# Learned estimates of DFT results for known or invented materials (not first-principles results)

compound  theory  conduction band offset (film relative to the substrate) [eV]
orthorhombic RbO(011) on top of rhombohedral NaInSe₂(10-11)  ML-r2SCAN+rVV10 with HSE06 band edges  2.62
cubic AgCl(100) on top of pyroxene-type BiGaO₃(010), coincidence cell 3  ML-r2SCAN+rVV10 with HSE06 band edges  -0.16
orthorhombic MoO₃(100) on top of trigonal GeO₂(10-11)  ML-r2SCAN+rVV10 with HSE06 band edges  -2.27
F-43m CdSe(110) on Imma NiFe2O4(100) [spinel (110)]  ML-r2SCAN+rVV10 with HSE06 band edges  -0.67